{"compound": "HfV2Pd8", "space_group": "C2/m", "method": "ML-r2SCAN", "interband imaginary permittivity ε″ at 1.5 eV": 33}
{"compound": "YNiIr4", "space_group": "Pmma", "method": "ML-r2SCAN", "interband imaginary permittivity ε″ at 1.5 eV": 43}
{"compound": "Ba2RhPtCu2Ga2", "space_group": "P-4m2", "method": "ML-r2SCAN", "interband imaginary permittivity ε″ at 1.5 eV": 16}
{"compound": "La3YIn4", "space_group": "C2/m", "method": "ML-r2SCAN", "interband imaginary permittivity ε″ at 1.5 eV": 30}